Output of a DFT surrogate for known or invented materials (not first-principles results)

## InZr4Mg5 (space group P4/mmm, no. 123)
ML-DFT-r2SCAN results
Im ε_inter at ħω = 0.75 eV: 43

## BaB (space group Cmcm, no. 63)
ML-DFT-r2SCAN results
Im ε_inter at ħω = 0.75 eV: 17

## Zr8C3Ge2N3 (space group P-3m1, no. 164)
ML-DFT-r2SCAN results
Im ε_inter at ħω = 0.75 eV: 50

## Zn2ZrGe2 (space group I4/mmm, no. 139)
ML-DFT-r2SCAN results
Im ε_inter at ħω = 0.75 eV: 46

## YAsSi2 (space group P4/nmm, no. 129)
ML-DFT-r2SCAN results
Im ε_inter at ħω = 0.75 eV: 26

## TiPt5Sb (space group P4/mmm)
ML-DFT-r2SCAN results
Im ε_inter at ħω = 0.75 eV: 35

## Nb2MoTiGe2 (space group I4mm, no. 107)
ML-DFT-r2SCAN results
Im ε_inter at ħω = 0.75 eV: 49

## Ni8P3SeS4 (space group R-3m, no. 166)
ML-DFT-r2SCAN results
Im ε_inter at ħω = 0.75 eV: 38

## Sn4Sc3Hf (space group R3, no. 146)
ML-DFT-r2SCAN results
Im ε_inter at ħω = 0.75 eV: 42

## AlIr2TaLa (space group I-4m2, no. 119)
ML-DFT-r2SCAN results
Im ε_inter at ħω = 0.75 eV: 44

## In2Y4Se (space group I4/mmm, no. 139)
ML-DFT-r2SCAN results
Im ε_inter at ħω = 0.75 eV: 33

## Pt2Co12VZr3 (space group P6/mmm, no. 191)
ML-DFT-r2SCAN results
Im ε_inter at ħω = 0.75 eV: 67